Estimates from a network trained on simulations for real and hypothetical materials (not simulated directly)

rhombohedral BaCuAu4Al2 in No. 166 / ML-r²SCAN / intraband plasma frequency 5.26 eV
orthorhombic Ti2Ru3Si in No. 65 / ML-r²SCAN / intraband plasma frequency 2.03 eV
rhombohedral Sc6GaAl12 in No. 148 / ML-r²SCAN / intraband plasma frequency 3.09 eV
orthorhombic Y2Rh4IrC4 in No. 69 / ML-r²SCAN / intraband plasma frequency 3.18 eV
tetragonal C2BiO in No. 129 / ML-r²SCAN / r2SCAN plasma frequency 4.86 eV
orthorhombic Ba14Mg3In8Rh2Au7 in No. 35 / ML-r²SCAN / intraband plasma frequency 1.76 eV
monoclinic BaRh2Si2 in No. 14 / ML-r²SCAN / intraband plasma frequency 2.35 eV
tetragonal Sr2Au4GaSn3 in No. 115 / ML-r²SCAN / intraband plasma frequency 5.24 eV
hexagonal SrCa2Pb6 in No. 191 / ML-r²SCAN / intraband plasma frequency 4.75 eV
YMgRh4 in F-43m / ML-r²SCAN / intraband plasma frequency 4.59 eV
monoclinic La2PdZnAu in No. 11 / ML-r²SCAN / intraband plasma frequency 2.93 eV
Mg8In12Sn4Pt in I213 / ML-r²SCAN / intraband plasma frequency 4.23 eV